Al17As18H3 (R3m) was studied in ML-DD-r2SCANH, where its excess of the least direct gap over the band gap by DD-r2SCANH equals 0.040 eV.
Ca2PoO (P4/nmm) was studied in ML-DD-r2SCANH with spin-orbit coupling, where its excess of the least direct gap over the band gap by DD-r2SCANH equals 0.028 eV.
Sb4Te3S3 (P21/m) was studied in ML-DD-r2SCANH with spin-orbit coupling, where its excess of the least direct gap over the band gap by DD-r2SCANH equals 0.073 eV.
Within ML-DD-r2SCANH with spin-orbit coupling, Zn3AsN (Pm-3m) is found to have an excess of the least direct gap over the band gap by DD-r2SCANH of 0.193 eV.
Al2TeO6 (P-31m) was studied in ML-DD-r2SCANH with spin-orbit coupling, where its excess of the least direct gap over the band gap by DD-r2SCANH equals 0.024 eV.
Zn4In2As3Br5 (Amm2) was studied in ML-DD-r2SCANH with spin-orbit coupling, where its excess of the least direct gap over the band gap by DD-r2SCANH equals 0.000 eV.
NaScS2 (Pmmn) was studied in ML-DD-r2SCANH, where its excess of the least direct gap over the band gap by DD-r2SCANH equals 0.137 eV.
Cs6TeS2 (P31m) was studied in ML-DD-r2SCANH with spin-orbit coupling, where its excess of the least direct gap over the band gap by DD-r2SCANH equals 0.052 eV.
HfSnS4 (C2/c) was studied in ML-DD-r2SCANH with spin-orbit coupling, where its excess of the least direct gap over the band gap by DD-r2SCANH equals 0.208 eV.
TaNb7P8O40 (R3) was studied in ML-DD-r2SCANH with spin-orbit coupling, where its excess of the least direct gap over the band gap by DD-r2SCANH equals 0.007 eV.
Within ML-DD-r2SCANH with spin-orbit coupling, HgGaO2 (P2/m) is found to have an excess of the least direct gap over the band gap by DD-r2SCANH of 0.384 eV.
Ag2VO2(AsO4) (Pmm2) was studied in ML-DD-r2SCANH with spin-orbit coupling, where its excess of the least direct gap over the band gap by DD-r2SCANH equals 0.045 eV.
Sr4SiN4 (P2_1/c) was studied in ML-DD-r2SCANH with spin-orbit coupling, where its excess of the least direct gap over the band gap by DD-r2SCANH equals 0.076 eV.
Sr24Ti7O36(CO4) (I-4m2) was studied in ML-DD-r2SCANH with spin-orbit coupling, where its excess of the least direct gap over the band gap by DD-r2SCANH equals 0.007 eV.
GaTeBr (Pnma) was studied in ML-DD-r2SCANH with spin-orbit coupling, where its excess of the least direct gap over the band gap by DD-r2SCANH equals 0.051 eV.
MgZrNbSbO8 (P-1) was studied in ML-DD-r2SCANH with spin-orbit coupling, where its excess of the least direct gap over the band gap by DD-r2SCANH equals 0.043 eV.
BaY2Al2TiO9 (P-1) was studied in ML-DD-r2SCANH with spin-orbit coupling, where its excess of the least direct gap over the band gap by DD-r2SCANH equals 0.032 eV.
Within ML-DD-r2SCANH with spin-orbit coupling, Ca2GeS4 (P2_1/m) is found to have an excess of the least direct gap over the band gap by DD-r2SCANH of 0.018 eV.
Within ML-DD-r2SCANH with spin-orbit coupling, NaCd2GaSe2S2 (Cm) is found to have an excess of the least direct gap over the band gap by DD-r2SCANH of 0.004 eV.
GeBi2TeO6 (P1) was studied in ML-DD-r2SCANH with spin-orbit coupling, where its excess of the least direct gap over the band gap by DD-r2SCANH equals 0.248 eV.
Within ML-DD-r2SCANH with spin-orbit coupling, Na2TiWO6 (R3) is found to have an excess of the least direct gap over the band gap by DD-r2SCANH of 0.037 eV.
Within ML-DD-r2SCANH with spin-orbit coupling, InGaO2 (Ima2) is found to have an excess of the least direct gap over the band gap by DD-r2SCANH of 0.526 eV.
Tl2TeSe6 (P321) was studied in ML-DD-r2SCANH with spin-orbit coupling, where its excess of the least direct gap over the band gap by DD-r2SCANH equals 0.062 eV.
Within ML-DD-r2SCANH with spin-orbit coupling, Ge3SbN3S3 (P63) is found to have an excess of the least direct gap over the band gap by DD-r2SCANH of 0.096 eV.